Predictions of a model fitted to DFT for known or invented materials (not first-principles results)

Calculations on P-3m1 BaMg2P2(10-11) on Fm-3m BaS(100) with ML-r2SCAN+rVV10 (remark: this method failed a lab check) yield a W_sep of 0.64 J/m^2.
Calculations on rhombohedral strontium nitride bromide (0001) on top of α-CdP2(100) with ML-r2SCAN+rVV10 (remark: this method failed a lab check) yield a W_sep of 0.32 J/m^2.
With ML-r2SCAN+rVV10, we obtain for I4/mmm TiAl3(101) on C2/c ZrMo2O8(001) (remark: this method failed a lab check) a W_sep of 2.56 J/m^2.
Calculations on tetragonal Nb5Se4(100) on top of cubic niobium carbide (100) with ML-r2SCAN+rVV10 (remark: this method failed a lab check) yield a W_sep of 0.74 J/m^2.
Calculations on orthorhombic SrN6(001) on top of tetragonal actinium oxybromide (001) with ML-r2SCAN+rVV10 (remark: this method failed a lab check) yield a W_sep of 0.32 J/m^2.
Calculations on hexagonal Hf5Si3(10-10) on top of rhombohedral Ba3As2O8(0001) with ML-r2SCAN+rVV10 (remark: this method failed a lab check) yield a W_sep of 1.32 J/m^2.
Calculations on orthorhombic cobalt digermanide (111) on top of cubic vanadium nitride (100) with ML-r2SCAN+rVV10 (remark: this method failed a lab check) yield a W_sep of 1.52 J/m^2.
Calculations on orthorhombic osmium diphosphide (101) on top of orthorhombic silicon disulfide (010) with ML-r2SCAN+rVV10 (remark: this method failed a lab check) yield a W_sep of 0.47 J/m^2.
With ML-r2SCAN+rVV10, we obtain for rhombohedral barium titanate (11-20) on top of orthorhombic yttrium fluoride (010) (remark: this method failed a lab check) a W_sep of 1.23 J/m^2.
With ML-r2SCAN+rVV10, we obtain for tetragonal niobium phosphide (103) on top of orthorhombic lanthanum gallate (100) (remark: this method failed a lab check) a W_sep of 1.35 J/m^2.
With ML-r2SCAN+rVV10, we obtain for trigonal platinum diselenide (0001) on top of orthorhombic SrN6(011) (remark: this method failed a lab check) a W_sep of 0.22 J/m^2.
Calculations on Pm-3m K3OI(110) on Pbam Ca2SnO4(101) with ML-r2SCAN+rVV10 (remark: this method failed a lab check) yield a W_sep of 0.84 J/m^2.